| Formula | Symmetry | Functional | Remark | Estimated excess of the optical onset over the energy gap [eV] |
|---|---|---|---|---|
| orthorhombic FO2Ta | Pna21 | ML-r2SCAN shifted to the HSE06 gap | - | 0.22 |
| hexagonal As4La3Li3 | P63/m | ML-r2SCAN shifted to the HSE06 gap | - | 0.18 |
| triclinic H28N4P2Te4V12 | P-1 | ML-r2SCAN+rVV10 shifted to the HSE06 gap | - | 0.09 |
| rhombohedral As3Cd2Mg2Rb | R-3m | ML-r2SCAN+rVV10 shifted to the HSE06 gap | - | 0.03 |
| tetragonal CoFSeSr | P4/nmm | ML-r2SCAN shifted to the HSE06 gap | - | 0.13 |
| orthorhombic CsCuO2 | Cmcm | ML-r2SCAN shifted to the HSE06 gap | - | 0.46 |
| cubic O7Sm2Sn2 | Fd-3m | ML-r2SCAN shifted to the HSE06 gap | 4f levels left out | 0.49 |
| La4N2Te2S | C2/m | ML-r2SCAN shifted to the HSE06 gap | - | 0.40 |
| monoclinic CeCsLiTe3 | P21/m | ML-r2SCAN+rVV10 shifted to the HSE06 gap | - | 0.18 |
| tetragonal BaOSe2Zr | P4/mmm | ML-r2SCAN+rVV10 shifted to the HSE06 gap | - | 0.22 |
| monoclinic BaBeNd2Se5 | P21/c | ML-r2SCAN shifted to the HSE06 gap | 4f levels left out | 0.56 |
| triclinic Mn2O4Sc | P-1 | ML-r2SCAN+U shifted to the HSE06 gap | - | 0.14 |
| monoclinic F7Hg3Rb | C2/m | ML-r2SCAN shifted to the HSE06 gap | - | 0.85 |
| Ba4YScBi2O10 | P21/c | ML-r2SCAN shifted to the HSE06 gap | - | 0.24 |
| monoclinic P6Pd6Si4Sr7 | P21 | ML-r2SCAN shifted to the HSE06 gap | - | 0.23 |
| triclinic Be8Na6O11 | P-1 | ML-r2SCAN shifted to the HSE06 gap | - | 0.37 |